Estimates, from a fitted model

Columns: ML-estimated fundamental gap [electron volts]; ML-estimated highest Raman-active frequency [cm^-1]; ML-estimated isotropic shear modulus [GPa]; ML-estimated formation energy [eV per atom]
Na4MgZr6S6N6 2.31, 580, 51, -1.7
Pr₁.₇₃Bi₀.₂₇I₂O₆.₉₄ 3.43, 750, 30.9, -2.0
Gd₂S₃O₁₂ 6.69, 1300, 28.7, -2.4
Cs2ScTi2O6F 3.68, 870, 38.1, -3.2
iron copper molybdenum oxide (FeCuMo₃O₈) 0.86, 790, 59, -1.8
strontium tantalum oxide (Sr₄Ta₂O₉) 4.77, 810, 50.0, -3.3
K2Ge(AsS3)2 2.13, 420, 10.8, -0.68
NaY₀.₉In₀.₁Te₄O₁₀ 3.81, 790, 23.3, -1.7